Machine-learning estimates, not calculations

surrogate r2SCAN+rVV10 predicts that Immm Sr2PdO3(001) on I-42d CuGaSe2(110) has a work of separation of 0.6 J/m².